Output of a DFT surrogate for known or invented materials (not first-principles results):

WIr/GaAs(110) metal-semiconductor junction / ML-r²SCAN with HSE06 band edges (remark: this method failed a lab check) / electron barrier: 0.51 eV